Learned estimates of DFT results for real and hypothetical materials (not calculations).

When As12S14Se74 glass is calculated with ML-HSE06 hybrid DFT (remark: a learned potential made the glass), the predicted band gap E_g excluding band-tail states is 2.28 eV.
We ran ML-r2SCAN+rVV10 on YH2(110) on Mg3NF3(100) (remark: this method failed a lab check) and found that its work of interfacial separation is 0.92 J m⁻².
We ran ML-r2SCAN meta-GGA on TaNbCrB2Pt5 (space group I-4m2) and found that its bulk modulus is 250 GPa.
When Ni2Au3Zn4 (space group C2/m) is calculated with ML-r2SCAN meta-GGA, the bulk modulus is 148 GPa.